# Estimates from a network trained on simulations for materials that may not exist (not first-principles results)

[ML-r2SCAN+rVV10 with HSE06 band edges] CuAu(101)–BaO-terminated BaZrO₃(001) (cubic perovskite structure) interface: barrier height Φ_Bn = 2.30 eV
[ML-r2SCAN+rVV10 with HSE06 band edges] Nb(110)–Ta₂O₅(100) (B-type pentoxide structure) interface: barrier height Φ_Bn = 0.85 eV
[ML-r2SCAN+rVV10 with HSE06 band edges] Cu(001)–TiO2-terminated BaTiO₃(001) (cubic perovskite structure) interface: barrier height Φ_Bn = -0.03 eV
[ML-r2SCAN+rVV10 with HSE06 band edges] La(001) on BaF2(110) (fluorite structure): barrier height Φ_Bn = 1.63 eV
[ML-r2SCAN+rVV10 with HSE06 band edges] Ni(111)–CaTiO₃(100) (orthorhombic perovskite structure) interface: barrier height Φ_Bn = 0.24 eV
[ML-r2SCAN+rVV10 with HSE06 band edges] CuZn(110)–MgAl₂O₄(001) (spinel structure) interface: barrier height Φ_Bn = 3.49 eV
[ML-r2SCAN+rVV10 with HSE06 band edges] In(101)–CaCO₃(10−14) (calcite structure) interface: barrier height Φ_Bn = 3.27 eV
[ML-r2SCAN+rVV10 with HSE06 band edges] Cr(110)–CeO₂(111) (fluorite structure) interface: barrier height Φ_Bn = 0.61 eV
[ML-r2SCAN+rVV10 with HSE06 band edges] Tl(0001)–TiO2-terminated BaTiO₃(001) (cubic perovskite structure) interface: barrier height Φ_Bn = -0.03 eV
[ML-r2SCAN+rVV10 with HSE06 band edges] Ir(111)–Y₂O₃(110) (bixbyite structure) interface: barrier height Φ_Bn = 2.86 eV
[ML-r2SCAN+rVV10 with HSE06 band edges] Pt(111)–C(111) (diamond structure) interface: barrier height Φ_Bn = 3.94 eV
[ML-r2SCAN+rVV10 with HSE06 band edges] Ba(110)–BaSO₄(001) (baryte structure) interface: barrier height Φ_Bn = 1.81 eV
[ML-r2SCAN+rVV10 with HSE06 band edges] TiN(001) on HfO2(101) (tetragonal zirconia structure): barrier height Φ_Bn = 1.64 eV
[ML-r2SCAN+rVV10 with HSE06 band edges] Ag(001)–MoO₃(100) (molybdite structure) interface: barrier height Φ_Bn = 0.41 eV
[ML-r2SCAN+rVV10 with HSE06 band edges] Os(0001)–Mg₂SiO₄(100) (olivine structure) interface: barrier height Φ_Bn = 3.66 eV
[ML-r2SCAN+rVV10 with HSE06 band edges] Pt(111)–MgO(110) (rock salt structure) interface: barrier height Φ_Bn = 3.63 eV
[ML-r2SCAN+rVV10 with HSE06 band edges] Ta(110)–WO₃(001) (monoclinic tungsten trioxide structure) interface: barrier height Φ_Bn = -0.04 eV
[ML-r2SCAN+rVV10 with HSE06 band edges] CuZn(110) on Bi2O3(−101) (bismite structure): barrier height Φ_Bn = 1.50 eV
[ML-r2SCAN+rVV10 with HSE06 band edges] Cu3Au(111) on LiCl(110) (rock salt structure): barrier height Φ_Bn = 4.08 eV
[ML-r2SCAN+rVV10 with HSE06 band edges] Ag(001) on CaMoO4(001) (scheelite structure): barrier height Φ_Bn = 0.49 eV
[ML-r2SCAN+rVV10 with HSE06 band edges] Ru(0001)–KBr(110) (rock salt structure) interface: barrier height Φ_Bn = 2.08 eV
[ML-r2SCAN+rVV10 with HSE06 band edges] W(110) on BeO(11−20) (wurtzite structure): barrier height Φ_Bn = 5.04 eV
[ML-r2SCAN+rVV10 with HSE06 band edges] Cd(0001)–LiGaO₂(100) (β-NaFeO2 structure) interface: barrier height Φ_Bn = 1.74 eV
[ML-r2SCAN+rVV10 with HSE06 band edges] Ni(111)–NaCl(001) (rock salt structure) interface: barrier height Φ_Bn = 2.73 eV
[ML-r2SCAN+rVV10 with HSE06 band edges] Co(0001)–ThO₂(110) (fluorite structure) interface: barrier height Φ_Bn = 2.95 eV
[ML-r2SCAN+rVV10 with HSE06 band edges] TiAl(101)–La₂SiO₅(100) (X1 oxyorthosilicate structure) interface: barrier height Φ_Bn = 1.84 eV
[ML-r2SCAN+rVV10 with HSE06 band edges] Ru(0001)–B₂O₃(01−11) (trigonal boria structure) interface: barrier height Φ_Bn = 3.37 eV
[ML-r2SCAN+rVV10 with HSE06 band edges] Pb(111)–NaF(110) (rock salt structure) interface: barrier height Φ_Bn = 3.46 eV
[ML-r2SCAN+rVV10 with HSE06 band edges] Re(0001)–LiGaO₂(010) (β-NaFeO2 structure) interface: barrier height Φ_Bn = 1.39 eV
[ML-r2SCAN+rVV10 with HSE06 band edges] Al(111) on MgGa2O4(001) (spinel structure): barrier height Φ_Bn = 0.73 eV
[ML-r2SCAN+rVV10 with HSE06 band edges] Ga(010)–Sn-terminated CaSnO₃(010) (orthorhombic perovskite structure) interface: barrier height Φ_Bn = 1.04 eV
[ML-r2SCAN+rVV10 with HSE06 band edges] Mo(110) on CaTiO3(001) (orthorhombic perovskite structure): barrier height Φ_Bn = 0.04 eV